{"compound": "Sc on a 4H-SiC (0001) substrate", "method": "ML-r2SCAN with HSE06 band edges", "remark": "this method failed a lab check", "n-type Schottky barrier [eV]": 1.3}
{"compound": "ZnCdSe (Zn content 50%)/Al0.375Ga0.625As0.5Sb0.5 heterojunction, (001) orientation, at the in-plane lattice constant of GaP0.3125Sb0.6875", "method": "ML-HSE06+SOC", "remark": "this method failed a lab check", "conduction-band edge of Al0.375Ga0.625As0.5Sb0.5 above that of Zn0.5Cd0.5Se [eV]": 0.6}